Surrogate-model predictions

According to surrogate HSE06, a C(Hf)-Ta(Hf) pair in o-hafnium(IV) oxide [No. 29] has a complex binding energy (energy cost of separating the pair) for C(Hf)•• + Ta(Hf)• ⇌ (C(Hf)–Ta(Hf))••• of 0.37 eV.

According to ML-estimated HSE06, an In(Ga)-O(P) pair in gallium monophosphide (remark: shallow levels aren't counted) has a (+1/-1) CTL above the VBM of 1.3 eV.

According to surrogate HSE06, a C(Al)-Re(Al) pair in alpha-aluminum(III) oxide has a complex binding energy (energy cost of separating the pair) for neutral defects of 1.93 eV.

According to estimated HSE06, a Sn(Zn)-C(i) pair in zinc monoselenide (remark: shallow levels aren't counted) has a (0/-1) CTL above the VBM of 2.14 eV.